{"formula": "non-crystalline 50.4Y2O3–23.5Sc2O3–15.7ZrO2–10.4HfO2 (mol%)", "xc": "ML-r²SCAN", "remark": "a learned potential made the glass", "DC dielectric constant": 19.8}
{"formula": "amorphous Si84Ca10Sr6 oxide", "xc": "ML-r²SCAN", "remark": "a learned potential made the glass", "DC dielectric constant": 5.29}
{"formula": "non-crystalline 55Al2O3–32In2O3–13La2O3 (mol%)", "xc": "ML-r²SCAN", "remark": "a learned potential made the glass", "DC dielectric constant": 13.1}
{"formula": "non-crystalline 71HfO2–22.6Sc2O3–6.5Y2O3 (mol%)", "xc": "ML-r²SCAN", "remark": "a learned potential made the glass", "DC dielectric constant": 19.8}
{"formula": "amorphous In44W33Ir18Sn5 oxide", "xc": "ML-r²SCAN", "remark": "a learned potential made the glass", "DC dielectric constant": 14.0}
{"formula": "amorphous Al10Te65S25", "xc": "ML-r²SCAN", "remark": "a learned potential made the glass", "DC dielectric constant": 28.3}
{"formula": "amorphous B72Si28 oxynitride with 25% N", "xc": "ML-r²SCAN", "remark": "a learned potential made the glass", "DC dielectric constant": 4.06}
{"formula": "non-crystalline Sc0.5B0.3Zr0.1Ta0.1O0.66N0.66", "xc": "ML-r²SCAN", "remark": "a learned potential made the glass", "DC dielectric constant": 19.3}
{"formula": "non-crystalline 86HfO2–14SrO (mol%)", "xc": "ML-r²SCAN", "remark": "a learned potential made the glass", "DC dielectric constant": 17.8}
{"formula": "non-crystalline 28.2Ga2O3–37.2MgO–34.6SnO2 (mol%)", "xc": "ML-r²SCAN", "remark": "a learned potential made the glass", "DC dielectric constant": 12.3}
{"formula": "amorphous Si85Te15 oxide", "xc": "ML-r²SCAN", "remark": "a learned potential made the glass", "DC dielectric constant": 4.90}
{"formula": "amorphous S97Mg3 oxide", "xc": "ML-r²SCAN", "remark": "a learned potential made the glass", "DC dielectric constant": 6.01}
{"formula": "amorphous Sn45Zr29P26 oxide", "xc": "ML-r²SCAN", "remark": "a learned potential made the glass", "DC dielectric constant": 12.6}
{"formula": "amorphous Hf44Nb20Sr19B17 oxide", "xc": "ML-r²SCAN", "remark": "a learned potential made the glass", "DC dielectric constant": 15.3}
{"formula": "non-crystalline Ge13Sb6S49Te32", "xc": "ML-r²SCAN", "remark": "a learned potential made the glass", "DC dielectric constant": 15.0}
{"formula": "amorphous Hf45Ga34Fe21 oxide", "xc": "ML-r²SCAN", "remark": "a learned potential made the glass", "DC dielectric constant": 16.0}
{"formula": "non-crystalline 65.9TiO2–25.9ZnO–8.1Nb2O5 (mol%)", "xc": "ML-r²SCAN", "remark": "a learned potential made the glass", "DC dielectric constant": 27.1}
{"formula": "non-crystalline Ge16Sb7Se60S17", "xc": "ML-r²SCAN", "remark": "a learned potential made the glass", "DC dielectric constant": 9.0}
{"formula": "amorphous Si71H29 at 2.115 g/cm³", "xc": "ML-r²SCAN", "remark": "a learned potential made the glass", "DC dielectric constant": 12.8}
{"formula": "non-crystalline 98SiO2–2P2O5 (mol%)", "xc": "ML-r²SCAN", "remark": "a learned potential made the glass", "DC dielectric constant": 3.80}
{"formula": "non-crystalline Sb75S17Se8", "xc": "ML-r²SCAN", "remark": "a learned potential made the glass", "DC dielectric constant": 39.7}
{"formula": "amorphous S42Zn31Sn27 oxide", "xc": "ML-r²SCAN", "remark": "a learned potential made the glass", "DC dielectric constant": 9.2}
{"formula": "non-crystalline 26.4B2O3–45SiO2–21.7P2O5–7Al2O3 (mol%)", "xc": "ML-r²SCAN", "remark": "a learned potential made the glass", "DC dielectric constant": 4.04}
{"formula": "amorphous Si52Ta25Hf17Sr6 oxide", "xc": "ML-r²SCAN", "remark": "a learned potential made the glass", "DC dielectric constant": 8.4}
{"formula": "non-crystalline 56.2Ta2O5–43.8CaO (mol%)", "xc": "ML-r²SCAN", "remark": "a learned potential made the glass", "DC dielectric constant": 16.8}
{"formula": "amorphous Li35Se65", "xc": "ML-r²SCAN", "remark": "a learned potential made the glass", "DC dielectric constant": 12.3}
{"formula": "amorphous Zn66Sn18Zr16 oxide", "xc": "ML-r²SCAN", "remark": "a learned potential made the glass", "DC dielectric constant": 15.8}
{"formula": "amorphous Zr58La26Si16 oxide", "xc": "ML-r²SCAN", "remark": "a learned potential made the glass", "DC dielectric constant": 20.6}
{"formula": "non-crystalline 81.5ZnO–12.7WO3–5.8Al2O3 (mol%)", "xc": "ML-r²SCAN", "remark": "a learned potential made the glass", "DC dielectric constant": 13.3}
{"formula": "non-crystalline 23.5Al2O3–39.5HfO2–37TiO2 (mol%)", "xc": "ML-r²SCAN", "remark": "a learned potential made the glass", "DC dielectric constant": 17.1}
{"formula": "amorphous Ge63Sb11Se26", "xc": "ML-r²SCAN", "remark": "a learned potential made the glass", "DC dielectric constant": 24.3}
{"formula": "amorphous Si51N41Lu8 oxide", "xc": "ML-r²SCAN", "remark": "a learned potential made the glass", "DC dielectric constant": 5.68}